Estimates, from a fitted model

For each compound: ML-estimated band gap energy [eV]; ML-estimated Debye temperature [K]
V3Se2NO12 = 2.44, 330
Cd0.9Mg0.1O (P6_3mc, No. 186) = 2.46, 280
Sr2Bi1.9Y0.1O2Te3 = 0.91, 180
TlBi2ClO4 = 2.06, 230
GaP0.945Sb0.055 = 2.08, 430
InGa3HgS7 = 2.79, 240
Na2In2GeS5.82Se0.18 = 3.11, 210
Al0.62In0.38N = 3.31, 620